ML-r2SCAN+U predicts that the (1 0 0) surface of Rh₂O₂(TeO₃) (space group P2₁/c) (from the bulk band edges) has a VBM depth below vacuum of 4.85 eV.

ML-r2SCAN meta-GGA gives calcium gallate (space group C2/c) a bulk modulus of 103 GPa.

ML-r2SCAN with HSE06 band edges predicts that SiGe(110) with an Yb₃Ge₅ overlayer (remark: this method failed a lab check) has an electron injection barrier of 0.69 eV.

ML-r2SCAN with HSE06's shift predicts that amorphous B77Si15Y8 oxide (remark: a learned potential made the glass; this method failed a lab check) has a predicted Tauc optical gap of 7.18 eV.

ML-r2SCAN meta-GGA predicts that the (1 0 0) Hf₃TiN₄ surface (space group Pm3̄m) has a surface energy γ of 1.61 J m-2.

ML-r2SCAN+rVV10 gives monolayer MoSSe (S side down) on Pb(110) an unrelaxed W_sep of 0.48 J m-2.

ML-r2SCAN with HSE06 band edges predicts that Mg on Cu's site in CuPN2 (space group I-42d) (remark: further charges may be stable) has an E(+1/0) - E_VBM of 3.30 eV.

ML-r2SCAN+rVV10 gives hexagonal WS₂(0001) on wurtzite-derived Zn₂PN₃(100) (remark: this method failed a lab check) a work of separation W_sep of 0.45 J m-2.

ML-r2SCAN+rVV10 with HSE06 band edges predicts that the L12 VRh₃(100)/rhombohedral CaPtF₆(011̄2) contact (remark: this method failed a lab check) has an electron injection barrier of 1.15 eV.

ML-r2SCAN+rVV10 predicts that amorphous Sn37Ba27Zr7S29 (remark: a learned potential made the glass) has a formation energy per atom (E_form) of -1.00 eV per atom.

ML-r2SCAN meta-GGA predicts that a ZrNb/a-ZrO₂ gate stack (remark: a learned potential made the glass; this method failed a lab check) has a metal gate effective work function of 3.76 eV.

ML-r2SCAN meta-GGA gives BaCuO₂At (space group I4̄) a hole mass of 1.04 m_0.

ML-r2SCAN+rVV10 predicts that the (0 1 1) diphosphorus trisulfide surface (space group P2₁/c) has a surface energy γ of 0.18 J m-2.

ML-r2SCAN+rVV10 with HSE06 band edges predicts that the monoclinic TaSe₃(001)/pyrochlore Gd₂Ti₂O₇(110) contact (remark: this method failed a lab check; 4f levels left out) has an electron injection barrier of 1.76 eV.

an ML model of the study of adsorption in HSE06 (starting from r2SCAN's structures) gives the (021) surface of SnTe4Rh (space group C2/m) an energy of nitrogen adsorption with the Heyd–Scuseria–Ernzerhof (HSE06) functional of 1.97 eV.

ML-r2SCAN+rVV10 predicts that rhombohedral PdCoO₂(0001) on cubic Pd₃Sn(111) (remark: this method failed a lab check) has a work of separation W_sep of 4.08 J m-2.

ML-r2SCAN meta-GGA predicts that InAlAs₂(110) with a NiSi overlayer has an interfacial energy of 1.25 J m-2.

ML-r2SCAN meta-GGA predicts that paired Ge-on-Sc and Sc-on-Ge antisites in Sc₅Ge₄ (space group P4₁2₁2) (charge: 0) has a swap energy ΔE_swap for two nearby atoms of 4.01 eV.

ML-HSE06 hybrid DFT gives Zr₇O₈N₄ (space group P1) a predicted energy gap of 3.87 eV.

ML-r2SCAN with HSE06's shift predicts that GaGeSbTe glass (atomic ratio Ga:Ge:Sb:Te = 5:12:8:75) (remark: a learned potential made the glass; this method failed a lab check) has a predicted Tauc optical gap of 0.58 eV.

ML-r2SCAN meta-GGA gives CdInPSe (space group Pmn21) a shear elastic modulus of 23.0 GPa.

ML-DD-r2SCANH with spin-orbit coupling predicts that KPrSiS4 (space group P21) (remark: 4f levels left out) has a predicted energy gap of 4.51 eV.

ML-r2SCAN meta-GGA predicts that a neutral Al vacancy in Tc2Nb2AlBi3 (space group P63/mmc) (Al-rich) has a defect formation energy of 2.08 eV.

ML-r2SCAN+rVV10 predicts that CaBi₂Te₄ (space group R3̄m) has an isotopically pure average lattice thermal conductivity at room temperature (r2SCAN, BTE) of 2.02 W/mK.